Estimated by a model fitted to DFT

ErNiSb(110) [F-43m] with a Pd4Se(110) [P-42_1c] overlayer was studied in ML-predicted r2SCAN+rVV10 (remark: this method failed a lab check: work of separation), where its work of separation equals 3.09 J/m².
Within ML-predicted r2SCAN+rVV10, Ga2O3(01-12) [R-3c] with a PrPt2(111) [Fd-3m] overlayer (remark: this method failed a lab check: work of separation) is found to have a work of separation of 2.6 J/m².
Within ML-predicted r2SCAN+rVV10, Im-3m Ta(100) on F-43m TbNiSb(100) (remark: this method failed a lab check: work of separation) is found to have a work of separation of 3.25 J/m².
Within ML-predicted r2SCAN+rVV10, Be(0001) [P6_3/mmc] with a ZrC(100) [Fm-3m] overlayer is found to have a work of separation of 2.3 J/m².
AgGaS2(101) [I-42d] with a V8N(110) [P4_2/mnm] overlayer was studied in ML-predicted r2SCAN+rVV10 (remark: this method failed a lab check: work of separation), where its work of separation equals 3.17 J/m².
P63/mmc Os(0001) on R3m KNO3(11-20) was studied in ML-predicted r2SCAN+rVV10 (remark: this method failed a lab check: work of separation), where its work of separation equals 1.15 J/m².
Fe3Al(100) [Fm-3m] with a Cu(100) [Fm-3m] overlayer was studied in ML-predicted r2SCAN+rVV10, where its work of separation equals 3.13 J/m².
Within ML-predicted r2SCAN+rVV10, Nb4O5(101) [P4_2/nmc] with a Ni2In3(10-10) [P-3m1] overlayer is found to have a work of separation of 1.97 J/m².
Within ML-predicted r2SCAN+rVV10, P-62m Pd2Si(0001) on P63/mmc Pm(0001) is found to have a work of separation of 3.51 J/m².
CaF2(111) [Fm-3m] with a RhTe(10-11) [P6_3/mmc] overlayer was studied in ML-predicted r2SCAN+rVV10 (remark: this method failed a lab check: work of separation), where its work of separation equals 0.47 J/m².
Within ML-predicted r2SCAN+rVV10, ScPt(111) [Pm-3m] with a NbO(100) [Pm-3m] overlayer is found to have a work of separation of 3.1 J/m².
Within ML-predicted r2SCAN+rVV10, CaPtO3(110) [Cmcm] with a ZrO2(100) [Pca2_1] overlayer is found to have a work of separation of 2.2 J/m².
Bi2Te3(0001) [R-3m] with a Mg4Ta2O9(0001) [P-3c1] overlayer was studied in ML-predicted r2SCAN+rVV10, where its work of separation equals 0.41 J/m².
Within ML-predicted r2SCAN+rVV10, Ti9Se2(010) [Pbam] with a TiB(001) [Pnma] overlayer is found to have a work of separation of 3.47 J/m².
Within ML-predicted r2SCAN+rVV10, Tl(0001) on ZnAl2O4(001) (spinel structure) (remark: this method failed a lab check: a work of adhesion's change between two substrates) is found to have a work of separation of 0.47 J/m².
Within ML-predicted r2SCAN+rVV10, SrCaSn(100) [Pnma] with a W5Si3(101) [I4/mcm] overlayer (remark: this method failed a lab check: work of separation) is found to have a work of separation of 1.96 J/m².
PdSi(101) [Pnma] with a ScRh3(100) [Pm-3m] overlayer was studied in ML-predicted r2SCAN+rVV10, where its work of separation equals 3.89 J/m².
Co2FeAl(100) [Fm-3m] with a MoP(0001) [P-6m2] overlayer was studied in ML-predicted r2SCAN+rVV10, where its work of separation equals 5.16 J/m².
P4/mmm CoPt(001) on I4mm BaSrTi2O6(100) [perovskite (110)] was studied in ML-predicted r2SCAN+rVV10 (remark: this method failed a lab check: work of separation), where its work of separation equals 1.59 J/m².
RbSmO2(10-14) [R-3m] with a CuGaS2(110) [I-42d] overlayer was studied in ML-predicted r2SCAN+rVV10, where its work of separation equals 0.77 J/m².
Within ML-predicted r2SCAN+rVV10, YAlO3(001) [Pnma] with a NaMgF3(001) [Pnma] overlayer is found to have a work of separation of 2.16 J/m².
Cd(0001) deposited on VB(101) was studied in ML-predicted r2SCAN+rVV10 (remark: this method has passed no lab check, and failed one on pairs that react), where its work of separation equals 1.94 J/m².
Within ML-predicted r2SCAN+rVV10, P6/mmm LaCu2(10-11) on Pm-3m ScPt3(100) is found to have a work of separation of 3.56 J/m².
Fm-3m Pb(111) on Pm-3m PdCu3(100) was studied in ML-predicted r2SCAN+rVV10, where its work of separation equals 2.29 J/m².